Properties predicted by machine learning for possibly hypothetical materials (not simulated directly).

crystal  method  remark  Young's modulus [GPa]
amorphous In6Sb4Te90  ML-r2SCAN+rVV10  a learned potential made the glass  20
amorphous IGZO (Zn:Ga:In = 45:31:24)  ML-r2SCAN+rVV10  a learned potential made the glass  100